Estimated by a model fitted to DFT

Within surrogate HSE06 hybrid DFT, a vanadium dopant on a silicon site complexed with manganese at an interstitial site in zinc-blende SiGe (space group F4̄3m) (ordered alloy) (remark: shallow levels aren't counted) is found to have a transition level above valence band (+1/0) of 0.52 eV.

W migration by the vacancy mechanism in TiC (space group Fm-3m) (rock-salt, on Ti's site, paired with a vacancy of Ti) was studied in ML-estimated r2SCAN meta-GGA, where its migration barrier equals 5.36 eV.

Pdᵢ diffusion in ZnO (+3 charge state) was studied in estimated HSE06 hybrid DFT, where its migration barrier equals 0.98 eV.

Within ML-predicted HSE06 hybrid DFT, B on C's site next to interstitial Li in C (space group Fd-3m) is found to have a binding energy (positive if they attract) (B_C(-1) + Li_i(+1) → B_C–Li_i(0)) of 1.53 eV.